Estimates, from a fitted model

In what follows, the ML-estimated static dielectric constant of Hf0.25Zr0.0625Ti0.25Si0.1875Sn0.25S2 (Pbcn, orthorhombic) is taken as 20.3.

In what follows, the ML-estimated hardness of Na9SmTe6 (sodium samarium telluride) is taken as 41.7 HV.

In what follows, the ML-estimated work function φ of La0.95Sr0.05B6.09 is taken as 2.7 eV.

In what follows, the ML-estimated thermal conductivity κ of Zn0.84Be0.0392Hg0.0008Mg0.12Se is taken as 4.31 W/(m K).

In what follows, the ML-estimated highest zone-centre phonon frequency of TiTeO (P-3m1, trigonal) is taken as 550 cm⁻¹.

In what follows, the ML-estimated static dielectric constant of Rb4Zn3O5 (rubidium zinc oxide) is taken as 10.6.

In what follows, the ML-estimated a lattice parameter of Mn3Ir0.32Co0.68Si (manganese iridium cobalt silicide) [P2_13, cubic] is taken as 0.651 nm.

In what follows, the ML-estimated Debye temperature of Li1.96Rh0.04PtIn intermetallic (F-43m, cubic) is taken as 230 kelvins.

In what follows, the ML-estimated band gap of InSb0.04N0.96 is taken as 0.74 electron volts.

In what follows, the ML-estimated volume per atom of Sb2W is taken as 22 Å³.

In what follows, the ML-estimated band gap of Ca2Ni0.06Zn0.94WO6 is taken as 3.2 electron volts.

In what follows, the ML-estimated band gap of Sb0.5Te0.6Bi1.5Se2.4 is taken as 0.36 electron volts.

In what follows, the ML-estimated static dielectric constant of La6Cs3ClO10 is taken as 19.4.

In what follows, the ML-estimated enthalpy of formation of Co8FeHf3Mg intermetallic is taken as -0.36 eV/atom.

In what follows, the ML-estimated a lattice parameter of CoOs [P63/mmc] is taken as 0.2757 nm.

In what follows, the ML-estimated enthalpy of formation of Ca3O4 (calcium oxide) is taken as -2.97 eV/atom.